Surrogate-model predictions

Compound, Method, Remark, W_sep [J/m²]
CrGeTe3(0001) on top of CdF2(111), ML-r2SCAN+rVV10, -, 0.5
Pd7Se2(001) on top of CoGe(110), ML-r2SCAN+rVV10, -, 2.8
Pnma ZrPtGe(101) on Cmcm SrSn(001), ML-r2SCAN+rVV10, -, 1.7
Fd-3m NdPt2(111) on Pm-3m NbRh3(100), ML-r2SCAN+rVV10, -, 4
Ti3AlC(100) on top of SiC2N4(100), ML-r2SCAN+rVV10, this method failed a lab check: work of separation, 2.2
TaB2(0001) on top of Ge2ON2(010), ML-r2SCAN+rVV10, this method failed a lab check: work of separation, 3.8
YPd3(111) on top of Mg3NF3(100), ML-r2SCAN+rVV10, this method failed a lab check: work of separation, 1.2
Y5Ge3(10-10) on top of HoRh(111), ML-r2SCAN+rVV10, -, 3.1
Pnma NiSi(011) on P63/mmc TiSe(10-10), ML-r2SCAN+rVV10, -, 1.2
WC(10-10) on top of ZnSnAs2(110), ML-r2SCAN+rVV10, this method failed a lab check: work of separation, 1.6
LaOF(001) on top of trigonal La2O3(0001), ML-r2SCAN+rVV10, -, 1.1
Pnma Pd3B(010) on P6/mmm TaB2(0001), ML-r2SCAN+rVV10, -, 4
VTc(100) on top of CuSe2(010), ML-r2SCAN+rVV10, -, 3.8
Ni(001)/YTaO4(−111) (M′-fergusonite structure) interface, ML-r2SCAN+rVV10, this method failed a lab check: a work of adhesion's change between two substrates, 1.5
Ca3BiN(110) on top of Ca4Bi2O(001), ML-r2SCAN+rVV10, -, 0.6
I41md TaAs(001) on P4/mmm TiAl(101), ML-r2SCAN+rVV10, -, 4.4